Machine-learning estimates, not calculations

ML-predicted r2SCAN+rVV10 run on Cu2CdSnS4(001) deposited on Sr3Sn2O7(100) finished: work of separation = 0.72 J/m^2
ML-predicted r2SCAN+rVV10 run on WSi2(101) deposited on BaMoO3(100) finished: work of separation = 2.16 J/m^2
ML-predicted r2SCAN+rVV10 run on Ag(001) on BaO-ended BaSnO3(001) (cubic perovskite structure) (remark: this method failed a lab check: a work of adhesion's change between two substrates) finished: work of separation = 0.63 J/m^2
ML-predicted r2SCAN+rVV10 run on ZrIr3(100) deposited on Pa(110) finished: work of separation = 6.4 J/m^2
ML-predicted r2SCAN+rVV10 run on NbO(100) deposited on Pt2Si(112) finished: work of separation = 3.63 J/m^2
ML-predicted r2SCAN+rVV10 run on NiAl(110) deposited on AlB2-type YSi2(10-10) finished: work of separation = 2.43 J/m^2
ML-predicted r2SCAN+rVV10 run on Ca2SiO4(010) deposited on cubic ZrO2(110) finished: work of separation = 1.65 J/m^2
ML-predicted r2SCAN+rVV10 run on Ni3Sn4(100) deposited on AgCl(100) (remark: this method failed a lab check: work of separation) finished: work of separation = 1.55 J/m^2
ML-predicted r2SCAN+rVV10 run on SrHg(110) deposited on TiAl(110) finished: work of separation = 1.68 J/m^2
ML-predicted r2SCAN+rVV10 run on Li(110)/TiSi2(001) (C54 type) (remark: this method has passed no lab check, and failed one on pairs that react) finished: work of separation = 1.73 J/m^2
ML-predicted r2SCAN+rVV10 run on Imma Ca3GeO(110) on Fddd BaAu2P4(011) finished: work of separation = 1.8 J/m^2
ML-predicted r2SCAN+rVV10 run on SnO(001) deposited on SrN2O6(100) finished: work of separation = 0.24 J/m^2
ML-predicted r2SCAN+rVV10 run on NbGa3(112) deposited on rhombohedral Ga2O3(01-12) (remark: this method failed a lab check: work of separation) finished: work of separation = 1.69 J/m^2
ML-predicted r2SCAN+rVV10 run on AcH2(110) deposited on Co2B(101) finished: work of separation = 1.99 J/m^2
ML-predicted r2SCAN+rVV10 run on RbDyO2(10-14) deposited on K3AuO(110) finished: work of separation = 0.43 J/m^2
ML-predicted r2SCAN+rVV10 run on Pnma Nb2C(201) on Pm-3m SrMg(111) finished: work of separation = 2.59 J/m^2